Machine-learning estimates, not calculations

{"compound": "Fm-3m Co(100) on Cmce LaOS(111)", "method": "surrogate r2SCAN+rVV10", "remark": "this method failed a lab check: work of separation", "separation work [J m-2]": 1.22}
{"compound": "SrGd₂O₄ (001) (Pnma) with a Sm₂O₂S (0001) (P3̄m1) overlayer", "method": "surrogate r2SCAN+rVV10", "separation work [J m-2]": 1.24}
{"compound": "Pnma Ir2Si(010) on R-3c InF3(10-14)", "method": "surrogate r2SCAN+rVV10", "remark": "this method failed a lab check: work of separation", "separation work [J m-2]": 1.41}
{"compound": "Fd-3m LiGa(111) on Pnma GeS(100)", "method": "surrogate r2SCAN+rVV10", "remark": "this method failed a lab check: work of separation", "separation work [J m-2]": 0.75}
{"compound": "HoTl (111) (Pm3̄m) with a TaSi₂ (101̄1) (P6₄22) overlayer", "method": "surrogate r2SCAN+rVV10", "separation work [J m-2]": 2.72}
{"compound": "Fd-3m TiW(100) [bcc (100)] on F-43m ZnTe(100)", "method": "surrogate r2SCAN+rVV10", "remark": "this method failed a lab check: work of separation", "separation work [J m-2]": 2.17}
{"compound": "Ti₃AlC₂ (0001) (P6₃/mmc) with a DyH₂ (111) (Fm3̄m) overlayer", "method": "surrogate r2SCAN+rVV10", "separation work [J m-2]": 2.55}
{"compound": "Pb₃O₄ (100) (Pbam) with a TaNi₂ (001) (I4/mmm) overlayer", "method": "surrogate r2SCAN+rVV10", "remark": "this method failed a lab check: work of separation", "separation work [J m-2]": 2.79}